| Crystal | Space group | System | Theory | Remark | Result |
|---|---|---|---|---|---|
| YTaO<sub>4</sub>(010)/Zn(0001) interface | - | - | ML-r²SCAN+rVV10 with HSE06 band edges | - | E<sub>c</sub> − E<sub>F</sub> at the interface 1.04 eV |
| Na(110) on CaO(001) (rock salt structure) | - | - | ML-r²SCAN+rVV10 with HSE06 band edges | - | E<sub>c</sub> − E<sub>F</sub> at the interface 1.86 eV |
| La<sub>8</sub>NiGe<sub>3</sub>Ir<sub>3</sub>Ru | #12 | - | ML-DFT-r2SCAN | - | ω<sub>p</sub> 2.10 eV |
| a-Hf<sub>0.21</sub>C<sub>0.52</sub>H<sub>0.27</sub> (ρ = 2.826 g/cm³) | - | - | ML-r²SCAN+rVV10 | a learned potential made the glass | Young's modulus 359 GPa |
| AgZn<sub>3</sub>AlS<sub>5</sub> | #1 | Zn-on-Al antisite defect | ML-r²SCAN with HSE06 band edges | further charges may be stable | (-/0) thermodynamic transition level above the valence band edge 0.51 eV |
| zinc gallium selenide | #121 | - | ML-r²SCAN+rVV10 | - | modulus of rigidity 28.4 GPa |
| Mn<sub>6</sub>Nb<sub>3</sub>V<sub>3</sub>P<sub>7</sub>Ru<sub>3</sub> | #7 | - | ML-DFT-r2SCAN | - | ω<sub>p</sub> 1.65 eV |
| RbLaCdS<sub>3</sub> | #63 | - | ML-DFT-HSE06 | - | estimated bandgap energy 3.55 eV |